Crystal, Symmetry, Functional, Smallest principal plasma frequency [eV]
NiPrSi2, Cmcm, ML-r2SCAN meta-GGA, 3.6